# Surrogate-model predictions (not simulated directly)

Within ML-r2SCAN, GeTi<sub>4</sub>(AsO<sub>4</sub>)<sub>6</sub> (space group P-1) (remark: without LO-TO splitting) is found to have a highest optical phonon frequency at Γ of 1026 1/cm.

Within ML-r2SCAN, an IrGa/ZnO(0001) Schottky contact is found to have an interfacial energy of 1.06 J m-2.

Within ML-r2SCAN, FrCd2SnF9 (space group Immm) is found to have a ΔE<sub>f</sub> of -2.70 eV atom⁻¹.

Within ML-r2SCAN, a single Ga ↔ Pd site swap in Ho<sub>4</sub>PdGa<sub>12</sub> (space group Im-3m) (charge: 0) is found to have a ΔE for site exchange of a nearby atom pair of 1.30 eV.

The (0001) facet of ScZn<sub>2</sub> (space group P6<sub>3</sub>/mmc) was studied in ML-r2SCAN, where its E<sub>surf</sub> equals 1.49 J m-2.

Within ML-r2SCAN, Fe<sub>9</sub>AlB<sub>8</sub> (space group Cmcm) is found to have a G of 155 GPa.

Within ML-r2SCAN+rVV10, MgZrI<sub>6</sub> (space group P-31c) is found to have a ΔE<sub>f</sub> of -1.12 eV atom⁻¹.

Within an ML model of the study of adsorption in HSE06 (starting from r2SCAN's structures), the (010) facet of HfO(CO<sub>3</sub>) (space group P2<sub>1</sub>/c) is found to have a F adsorption energy (HSE06) of 1.96 eV.

RaF<sub>2</sub>(111) on a hexagonal MoTe<sub>2</sub>(0001) substrate was studied in ML-r2SCAN+rVV10 with HSE06 band edges, where its valence band discontinuity ΔE<sub>v</sub> (positive if higher in RaF<sub>2</sub>) equals -3.67 eV.

Gd<sub>2</sub>O<sub>2</sub>Se (gadolinium oxyselenide) (space group P-3m1) was studied in ML-r2SCAN (remark: without LO-TO splitting), where its highest optical phonon frequency at Γ equals 433 1/cm.

Within ML-r2SCAN, ScNb<sub>2</sub>Bi<sub>4</sub>Ir<sub>2</sub> (space group I4/m) is found to have a resistivity ρ at 300 K of 73 μΩ cm.

Within ML-r2SCAN, amorphous Fe54Nb30B16 (remark: a learned potential made the glass) is found to have a formation energy relative to the pure elements of 0.04 eV atom⁻¹.